Neural-network predictions for possibly hypothetical materials (not calculations)

an ML model of an optimally tuned hybrid with spin-orbit coupling gives Rb2BaPa2Hg4Se3S8 (Cmcm) a predicted band gap of 2.75 eV.
ML-HSE06+D3 gives AuVCl6 (R-3) a predicted band gap of 1.52 eV.
ML-HSE gives Ba2Ca2O3F2 (Pmmn) a predicted band gap of 4.75 eV.
ML-HSE gives C12H20N2O5 (C2/m) a predicted band gap of 5.48 eV.
ML-HSE gives Ca24AuHf3O32 (P4/mmm) a predicted band gap of 1.71 eV.
ML-HSE predicts that Na14Li7Ti5Ge10O36 (P1) has a predicted band gap of 1.33 eV.
ML-HSE gives Cu2InTe2S (Cc) a predicted band gap of 0.00 eV.
ML-HSE gives CuCd2AsO6 (C2/c) a predicted band gap of 2.32 eV.
ML-HSE gives Ce2BrNO8 (P-1) a predicted band gap of 2.59 eV.
ML-HSE gives Na3Si3N5 (P-1) a predicted band gap of 4.13 eV.
ML-HSE predicts that Li2Ba3Te2F4 (I4/mmm) has a predicted band gap of 3.25 eV.
ML-PBE0 predicts that Ca6VO4(AsO4)3 (P1) has a predicted band gap of 6.19 eV.
ML-HSE gives SrHo2Th(OH)12 (P-6) (remark: 4f levels left out) a predicted band gap of 5.43 eV.
ML-HSE predicts that CdS2O6F2 (R-3) has a predicted band gap of 6.59 eV.
ML-HSE predicts that Na4ZnP6O18·6H2O (P-1) has a predicted band gap of 7.09 eV.
ML-HSE gives Sr3OsSiO7 (I4mm) a predicted band gap of 0.39 eV.